Estimates for ideal, clean interfaces

compound	method	remark	separation work [J m-2]
Ni3Se2(10-11) on top of CaMg2Bi2(0001)	ML-predicted r2SCAN+rVV10	this method failed a lab check: work of separation	0.83
NbAs(101) on top of La2O2S(01-11)	ML-predicted r2SCAN+rVV10	this method failed a lab check: work of separation	1.22
HfN(100) on top of SbI3(10-11)	ML-predicted r2SCAN+rVV10	this method failed a lab check: work of separation	1.24
Li(100) on top of Ni3C(10-14)	ML-predicted r2SCAN+rVV10	-	3.07
Cu3Au(100) on top of Pd4S(001)	ML-predicted r2SCAN+rVV10	-	3.8
Imma BaAg2(112) on Fm-3m HoTe(100)	ML-predicted r2SCAN+rVV10	-	1.11
HfRu(110) on top of Cr5B3(101)	ML-predicted r2SCAN+rVV10	-	4.85
In(101) on top of MgCu2(100)	ML-predicted r2SCAN+rVV10	-	2.04
Fm-3m Pt(100) on Fd-3m Si(111)	ML-predicted r2SCAN+rVV10	this method failed a lab check: work of separation	4.36
HfSiS(001) on top of Ba3GeO(010)	ML-predicted r2SCAN+rVV10	this method failed a lab check: work of separation	0.78
P63/mmc TaS2(0001) on P6/mmm HfB2(10-11)	ML-predicted r2SCAN+rVV10	-	1.73
Pt(111) on top of Cs2P3(001)	ML-predicted r2SCAN+rVV10	this method failed a lab check: work of separation	0.65
NaHF2(11-20) on top of InN(10-10)	ML-predicted r2SCAN+rVV10	-	0.84
Ta2B(001) on top of Au(100)	ML-predicted r2SCAN+rVV10	-	4.44
ScGe(010) on top of MoN(10-11)	ML-predicted r2SCAN+rVV10	-	2.61
Zr3Te(101) on top of Sn(101)	ML-predicted r2SCAN+rVV10	-	2.22
MoP(10-10) on top of Ca3BiN(110)	ML-predicted r2SCAN+rVV10	this method failed a lab check: work of separation	1.29
ZnCl2(010) on top of ε-GaSe(0001)	ML-predicted r2SCAN+rVV10	-	0.22
FePd(001) on top of Cu3Au(100)	ML-predicted r2SCAN+rVV10	-	4.53
HfRu(111) on top of CaMg2Sb2(0001)	ML-predicted r2SCAN+rVV10	this method failed a lab check: work of separation	3.01
NbAs(103) on top of Rb2ZnCl4(001)	ML-predicted r2SCAN+rVV10	this method failed a lab check: work of separation	0.36
Cmcm Hf3AlN(021) on I-42d CuGaSe2(101)	ML-predicted r2SCAN+rVV10	this method failed a lab check: work of separation	2.3
LaSe(100) on top of Ti5Si4(001)	ML-predicted r2SCAN+rVV10	-	1.63
Th(100) on top of InP(110)	ML-predicted r2SCAN+rVV10	this method failed a lab check: work of separation	2.34